Properties predicted by machine learning for real and hypothetical materials (not simulated directly)

MgTi2N3 (No. 47)
functional: ML-r2SCAN, from the Fermi surface
average plasma frequency ωp: 4.52 eV

Hf3Mg15Sc14Zn2Ni3 (No. 99)
functional: ML-r²SCAN
free-carrier plasma frequency: 2.44 eV

Al22Ga7Fe7Ni7Pt28 (No. 121)
functional: ML-r²SCAN
free-carrier plasma frequency: 3.14 eV

Y2Sc2Gd2Te (I4/mmm)
functional: ML-r²SCAN
free-carrier plasma frequency: 1.97 eV

HfMoO4 (No. 60)
functional: ML-r2SCAN+U
free-carrier plasma frequency: 0.67 eV

YCu2Ga (No. 194)
functional: ML-r²SCAN
free-carrier plasma frequency: 5.08 eV

Ba3MnIn3Ge3Rh2 (R3m)
functional: ML-r²SCAN
free-carrier plasma frequency: 2.79 eV

NiMg2Al2 (No. 129)
functional: ML-r²SCAN
free-carrier plasma frequency: 6.04 eV

Y11Cu2Ge4C (No. 147)
functional: ML-r2SCAN, from the Fermi surface
average plasma frequency ωp: 1.44 eV

NiGe3Se6 (R-3)
functional: ML-r²SCAN
free-carrier plasma frequency: 1.60 eV

ZrGaAg4 (No. 216)
functional: ML-r²SCAN
free-carrier plasma frequency: 3.91 eV

Sc3Ti4NbN8 (R-3m)
functional: ML-r²SCAN
free-carrier plasma frequency: 5.57 eV